Estimated by a model fitted to DFT

Within ML-r2SCAN+rVV10, a δ-NbN (100)/hexagonal Tb (0001) junction is found to have a work of separation of 2.72 J/m².
a rhombohedral NiBr2 (0001)/orthorhombic Ag2GeS3 (100) junction was studied in ML-r2SCAN+rVV10, where its work of separation equals 0.26 J/m².
Within ML-r2SCAN+rVV10, a fcc Pd (111)/orthorhombic SrZnO2 (001) junction (remark: this method failed a lab check: work of separation) is found to have a work of separation of 1.64 J/m².
Within ML-r2SCAN+rVV10, a rhombohedral Zr3O (0001)/hexagonal La (0001) junction is found to have a work of separation of 2.49 J/m².
a NaTl-type LiGa (110)/rhombohedral KSmS2 (10-14) junction was studied in ML-r2SCAN+rVV10 (remark: this method failed a lab check: work of separation), where its work of separation equals 0.64 J/m².
a hcp Os (10-11)/cubic Ir (111) junction was studied in ML-r2SCAN+rVV10, where its work of separation equals 6.23 J/m².
Ca (001) bonded to rock salt-type VC (110) was studied in ML-r2SCAN+rVV10 (remark: this method has passed no lab check, and failed one on pairs that react), where its work of separation equals 2.94 J/m².
Within ML-r2SCAN+rVV10, a C15 PrMg2 (110)/loellingite FeAs2 (101) junction (remark: this method failed a lab check: work of separation) is found to have a work of separation of 2.63 J/m².
Within ML-r2SCAN+rVV10, a cubic TmAu (110)/trigonal La2O3 (0001) junction (remark: this method failed a lab check: work of separation) is found to have a work of separation of 1.56 J/m².
Within ML-r2SCAN+rVV10, a cubic SrPd2 (100)/cubic MgAl2O4 (100) junction (remark: this method failed a lab check: work of separation) is found to have a work of separation of 2.12 J/m².
P63/mcm Sc5Ge3(10-10) on I4/mmm ZrAl3(101) was studied in ML-r2SCAN+rVV10, where its work of separation equals 2.72 J/m².
a cubic LuRh2 (111)/monoclinic MnPS3 (001) junction was studied in ML-r2SCAN+rVV10 (remark: this method failed a lab check: work of separation), where its work of separation equals 1.75 J/m².
a trigonal Ag2F (10-10)/α-BiTaO4 (010) junction was studied in ML-r2SCAN+rVV10 (remark: this method failed a lab check: work of separation), where its work of separation equals 1.07 J/m².
a monoclinic ScNbO4 (010)/Ruddlesden-Popper Ba2ZrS4 (001) junction was studied in ML-r2SCAN+rVV10, where its work of separation equals 1.17 J/m².
Within ML-r2SCAN+rVV10, Ti(0001) on OsB2(110) (ruthenium diboride structure) (remark: this method has passed no lab check, and failed one on pairs that react) is found to have a work of separation of 5.48 J/m².
Within ML-r2SCAN+rVV10, a perovskite GdScO3 (001)/rhombohedral RbYS2 (10-14) junction is found to have a work of separation of 0.83 J/m².
Within ML-r2SCAN+rVV10, a cubic LuRh2 (110)/β-Lu2Si2O7 (110) junction (remark: this method failed a lab check: work of separation) is found to have a work of separation of 1.42 J/m².
a tetragonal FePt (100)/hexagonal ZrB2 (0001) junction was studied in ML-r2SCAN+rVV10, where its work of separation equals 4.95 J/m².
a cubic LaMg2 (100)/CsCl-type HoHg (111) junction was studied in ML-r2SCAN+rVV10, where its work of separation equals 2.14 J/m².
a cubic SrTiO3 (110)/perovskite CaSnO3 (001) junction was studied in ML-r2SCAN+rVV10, where its work of separation equals 2.92 J/m².
a cubic SrMg (100)/rhombohedral Ba2PCl (10-14) junction was studied in ML-r2SCAN+rVV10 (remark: this method failed a lab check: work of separation), where its work of separation equals 0.74 J/m².
an olivine-type Ca2GeO4 (010)/tetragonal SrTiN2 (001) junction was studied in ML-r2SCAN+rVV10, where its work of separation equals 0.99 J/m².
Within ML-r2SCAN+rVV10, a hexagonal WN (10-10)/cubic TiRu (100) junction is found to have a work of separation of 4.32 J/m².
a tetragonal ThOSe (001)/tetragonal La2O2Te (102) junction was studied in ML-r2SCAN+rVV10, where its work of separation equals 0.55 J/m².